A fitted model's guesses (not calculations).

| Compound | Functional | Remark | Result |
|---|---|---|---|
| amorphous Al60Si30Sc10 oxynitride with 32% N | ML-DFT-r2SCAN | a learned potential made the glass | static dielectric constant ε0 9.3 |
| Na(110) on top of thortveitite-structured Y2Si2O7(110) | ML-r²SCAN+rVV10 with HSE06 band edges | - | ΦBn 1.31 eV |